Formula	Theory	Remark	Elastic modulus [GPa]
amorphous arsenic-antimony-selenium-sulfur (20 at.% As, 25 at.% Sb, 27 at.% Se and 28 at.% S)	ML-r2SCAN+rVV10	a learned potential made the glass	18.1
amorphous tungsten-nickel-silicon (59 at.% W, 24 at.% Ni and 17 at.% Si)	ML-DFT (r2SCAN)	a learned potential made the glass; the modulus is about 15% above a fully relaxed glass's	214
amorphous germanium-silicon-arsenic-tellurium (26 at.% Ge, 19 at.% Si, 32 at.% As and 23 at.% Te)	ML-r2SCAN+rVV10	a learned potential made the glass	37.9
amorphous indium-germanium-arsenic-sulfur (13 at.% In, 6 at.% Ge, 9 at.% As and 72 at.% S)	ML-r2SCAN+rVV10	a learned potential made the glass	19.4